Estimates, from a fitted model

Each compound, then its ML-estimated lattice constant c [Å]
CeI0.2F0.8BiS2 (P4/nmm, #129) 15.12
ZrIn (P4/mmm, #123) 6.19
Zr2Al0.29Sb0.71C (P6_3/mmc, #194) 17.76
F4I4Nb3 (P-3m1) 12.53
PrNaSe2 (R-3m, #166) 21.67
Co3ErRu2O9 (P6_3/mmc, #194) 11.76
KAl3H6Se2O14 (R-3m, #166) 19.19
Er2CBr2 (P-3m1, #164) 11.53
La5W3Cl (P6_3/mcm, #193) 8.83
SrLaCdBO5 (P4bm) 6.95
SrGeF6 (R-3) 13.67
YHf2Si4 (I4/mmm) 9.09
Ba4V2Te4I5 (I4/m, #87) 10.16
Rb2Se2S3O16 (P-421m) 10.85
AlF2.62O0.441Ag0.049H0.49 (R-3c, #167) 14.77
Ba3Ta2Zn0.43Cd0.57O9 (P-3m1, #164) 7.97
Pt0.8Rh1.2V (P-62m, #189) 4.227